# Output of a DFT surrogate for real and hypothetical materials (not first-principles results)

Sr$_{6}$Cd$_{2}$As$_{2}$Te$_{5}$ [R$\bar{3}$m], neutral Te monovacancy, in the tellurium-rich limit by ML-r2SCAN+rVV10 -> formation energy 4.38 eV
In4Ag4Si2Te9 [Pbam], neutral Ag vacancy, Ag-rich by ML-DFT-r2SCAN -> formation energy 0.22 eV
RhBa$_{2}$Ag$_{16}$ intermetallic [R3m], neutral Rh monovacancy, in the rhodium-rich limit by ML-DFT-r2SCAN -> formation energy 0.34 eV
CuCo$_{3}$ intermetallic [P4/mmm], neutral Cu monovacancy, in the copper-rich limit by ML-DFT-r2SCAN -> formation energy 1.30 eV